Surrogate-model predictions

[ML-DFT-HSE06] 4H-silicon carbide in P6₃mc, Ca_{Si}–B_{C} complex (remark: shallow levels aren't counted): (2-/3-) charge transition level above the VBM = 3.12 eV